V2W3O14 (No. 14) (temp. 300 K) was studied in ML-r2SCAN+U, where its isotopically pure lattice thermal conductivity equals 3 W/(m K).

The (100) surface of Ga4SbRuO9 (P-1) was studied in an ML model of the study of adsorption in HSE06+D4 (starting from r2SCAN+rVV10's structures), where its adsorption energy of CO by HSE06+D4 equals -1.1 eV.

YRh in contact with InGaP2(110) was studied in ML-r2SCAN, where its interface energy equals -0.6 J/m².

RbSrPO4 (Pnma) was studied in ML-r2SCAN, where its hole mass equals 5 m_e.

Within ML-r2SCAN with HSE06 band edges, In on As's site in Ag6Zn3As4S12 (P21/m) (in the growth that favours it most) (remark: further charges may be stable) is found to have a formation energy with Fermi level in mid gap of 1.1 eV.

Hg0.0625Mg0.9375Se0.625Te0.375/AlAs on MgS0.3125Te0.6875(001) was studied in ML-HSE06 with spin–orbit coupling (remark: this method failed a lab check), where its hole barrier from the first layer into the second equals -0.9 eV.

Within ML-r2SCAN, amorphous Si–Zr–B–O (26.6 at.% Si, 4.7 at.% Zr, 2.4 at.% B and 66.3 at.% O) (remark: a learned potential made the glass) is found to have a static dielectric constant of 4.8.

Within ML-r2SCAN+rVV10 with HSE06 band edges, Mo(110) on top of PbO(001) is found to have an electron barrier of 0.6 eV.